Estimates, from a fitted model

For each compound: ML-estimated Debye temperature θ_D [K]; ML-estimated thermal conductivity κ [W/(m K)]; ML-estimated Young's modulus [GPa]
BiOCl0.72I0.28 | 180 0.90 61
tetragonal Pr₀.₉₆₀₄Ga₀.₀₁₉₆Sb₀.₈₁Te₁.₂₁ [P4/nmm] | 220 8.5 79
Pd₂YbN | 240 10.1 130
CoB2 | 800 40.4 340
FNbTiV | 400 12.6 170
Au₄Rh₂Y₅ | 210 13.8 90
MnPt2 | 300 51 240
CdZn₂ | 270 95 80
Pd0.05Ni0.95 | 450 148 210
Fe₀.₈₆Ni₀.₁₄As | 410 2.52 200
ScTe₂Bi | 180 5.3 55
Er₀.₈Pr₀.₂ | 170 8.4 61
YZnIr | 240 17.2 110
Sr₈Ga₂₅.₅₃Ge₂₀.₄₇ | 270 10.7 72
Fe₂Na₃P₄B | 320 3.68 58
Ru₂SeIr | 310 18.2 210
Ir₀.₉As₀.₀₁₆₈Sb₀.₈₂₃₂Se | 300 7.0 200
Ru₁.₉₉Ni₀.₀₁O₃ | 520 19.5 250
TeSeCl | 160 0.98 27
cubic divanadium phosphide (V₂P) [Fd-3m] | 560 19.0 280
Nb₂₀.₃W₀.₁Ru₅.₇Ge₃.₉ | 410 13.6 270
Ir₂AlY | 280 27.6 170
Mn₂Ti₄O | 450 6.6 210
ZrTb₃Sb₅ | 240 9.1 100